Li2MnSnS4 (Pna21), (010) surface by ML-r2SCAN => E_vac − E_VBM 5.97 eV
rhombohedral GaNbF6 (R-3) by ML-r2SCAN => formation energy -3.00 eV/atom
amorphous SiO2/HfO2 with a mixed-oxide dipole layer (50% Ac, 50% Ti) by ML-r2SCAN (remark: a learned potential made the glass; this method failed a lab check; the HfO2 is largely crystalline) => shift in threshold voltage -0.376 V
SrAl4O7 (C2/c), (110) surface, from the bulk band edges by ML-r2SCAN => E_vac − E_VBM 5.86 eV
glassy zinc aluminum silicon oxide (Al/(Zn+Al+Si) = 0.3, Si/(Zn+Al+Si) = 0.25) by ML-r2SCAN+rVV10 (remark: a learned potential made the glass) => formation energy -2.51 eV/atom
Pt3Nb on amorphous Al2O3 by ML-r2SCAN (remark: a learned potential made the glass; this method failed a lab check) => EWF 4.89 eV
Si(111) contacted by Sc5Si3 by ML-r2SCAN => interface energy 0.72 J m-2
monoclinic Ru2GeP(100) surface (P21/c) by ML-r2SCAN => work function 4.86 eV
orthorhombic Sc6Al2Zn (Immm) by ML-r2SCAN => formation energy -0.28 eV/atom
Cs2TaI2Cl4 (Cmc21) by ML-r2SCAN+rVV10 => predicted E_gap 0.45 eV
LuZrF7 (P21/c), (100) surface by ML-r2SCAN => surface energy per unit area 0.46 J m-2
monoclinic chromic sulfate(100) surface (P21/c), from the bulk band edges by ML-HSE06 => E_vac − E_VBM 9.46 eV